Estimated by a model fitted to DFT

## Ce(001) on ZrO2(110) (polar orthorhombic hafnia structure)
estimated r²SCAN+rVV10 results
remark: this method failed a lab check: a work of adhesion's change between two substrates
work of separation: 1.88 J/m²

## PbTiO3(100) [P4mm] on a NaInS2(10-14) [R-3m] substrate
estimated r²SCAN+rVV10 results
work of separation: 1.18 J/m²

## TiSe2(0001) [P-3m1] on a NbIr(101) [P4/mmm] substrate
estimated r²SCAN+rVV10 results
work of separation: 1.66 J/m²

## Bi(0001) [R-3m] on an Al2O3(01-12) [R-3c] substrate
estimated r²SCAN+rVV10 results
remark: this method failed a lab check: work of separation
work of separation: 0.39 J/m²

## TmIn3(100) [Pm-3m] on a V3Ge(110) [Pm-3n] substrate
estimated r²SCAN+rVV10 results
work of separation: 3.47 J/m²

## Ta(110) [Im-3m] on a Pd(110) [Fm-3m] substrate
estimated r²SCAN+rVV10 results
work of separation: 5.43 J/m²

## P6/mmm MgB2(10-11) on R-3m BaGeF6(01-12)
estimated r²SCAN+rVV10 results
remark: this method failed a lab check: work of separation
work of separation: 0.83 J/m²

## Rb2HgO2(001) [I4/mmm] on a CuGaO2(01-12) [R-3m] substrate
estimated r²SCAN+rVV10 results
work of separation: 0.35 J/m²

## P63/mmc Tb(10-10) on Fm-3m Mg2Si(111)
estimated r²SCAN+rVV10 results
remark: this method failed a lab check: work of separation
work of separation: 1.7 J/m²

## ZrO2(111) [Fm-3m] on a Hf2N2S(01-11) [P-3m1] substrate
estimated r²SCAN+rVV10 results
work of separation: 1.26 J/m²

## Hf3AlN(010) [Cmcm] on a WSi2(101) [I4/mmm] substrate
estimated r²SCAN+rVV10 results
work of separation: 4.99 J/m²

## Ru(10-11) [P63/mmc] on a HfSi(110) [Pnma] substrate
estimated r²SCAN+rVV10 results
work of separation: 4.61 J/m²

## LaGa2(0001) [P6/mmm] on an AgGaTe2(101) [I-42d] substrate
estimated r²SCAN+rVV10 results
remark: this method failed a lab check: work of separation
work of separation: 2.04 J/m²

## P6/mmm ScB2(10-11) on Pm-3m MgPd(111)
estimated r²SCAN+rVV10 results
work of separation: 2.71 J/m²

## Ni3Sn4(100) [C2/m] on a VIr3(100) [Pm-3m] substrate
estimated r²SCAN+rVV10 results
work of separation: 4.14 J/m²

## Ni3Si(110) [Pm-3m] on a MgRh2O4(110) [Fd-3m] substrate
estimated r²SCAN+rVV10 results
remark: this method failed a lab check: work of separation
work of separation: 3.74 J/m²